Surrogate-model predictions for known or invented materials

ML-r²SCAN run on monoclinic Ca3PdPt3 (#12) finished: rms band velocity at the Fermi level = 4.32 ×10⁵ m/s
ML-r²SCAN run on tetragonal Ta2TiZn9Au12 (#121) finished: rms band velocity at the Fermi level = 4.71 ×10⁵ m/s
ML-r²SCAN run on tetragonal LaPt2SnGe (#131) finished: rms band velocity at the Fermi level = 5.95 ×10⁵ m/s
ML-r²SCAN run on monoclinic Pd2Ir2Zn3 (#12) finished: rms band velocity at the Fermi level = 4.27 ×10⁵ m/s